## Sr4Zn3Ni3Ru3C4O30 (space group P-1, No. 2)
ML-r2SCAN+U results
hole mass: 9.7 m_e

## Ba3As14 (space group P2_1/c, No. 14), bismuth dopant on an arsenic site, in the growth that favours it most
ML-r2SCAN+rVV10 with HSE06 band edges results
remark: further charges may be stable
formation energy with Fermi level in mid gap: 0.35 eV